Neural-network predictions for possibly hypothetical materials:

ML-r²SCAN with hybrid band edges run on amorphous La0.8Y0.2O1.09N0.27/monolayer WSe2 interface (remark: a learned potential made the glass; this method failed a lab check) finished: electron barrier height = 2.29 eV